Read every value below as a machine-learned estimate of what the stated method would give, not as a calculation or measurement. Some random noise has been added.

Property: complex binding energy (isolated defects minus complex) for neutral defects; system: the nickel–nitrogen complex (Ni_i–N_Si) in Si; ML-estimated HSE value: 1.1 eV.
Using ML-estimated HSE, we find that the pairing energy for neutral pair from neutral constituents (> 0 is attractive) for a pair made of Se substituting for Ge and the W interstitial (Se_Ge–Wᵢ) in zinc-blende SiGe (ordered alloy structure) is about 0.8 eV.
The ML-estimated HSE functional places the pair binding energy (neutral pair from neutral constituents, > 0 is attractive) for substitutional Cd next to interstitial Mn (Cd$_{Ge}$–Mn$_{i}$) in diamond-cubic Ge at 1.60 eV.
System: Cu_{i}-O_{i} in diamond-cubic Ge (Fd-3m); functional: ML-estimated HSE; binding energy Eb for neutral pair from neutral constituents (> 0 is attractive): about 0.69 eV.
